Surrogate-model predictions

## P-3m1 Co2AlSi2(11-20) on Fm-3m BaTe(100)
ML-estimated r2SCAN+rVV10 results
remark: this method failed a lab check: work of separation
work of separation: 0.89 J/m²

## CdP$_2$(010) [Pna2$_1$] on HfZrO$_4$(001) [P$\bar{1}$] [baddeleyite (001)]
ML-estimated r2SCAN+rVV10 results
work of separation: 0.59 J/m²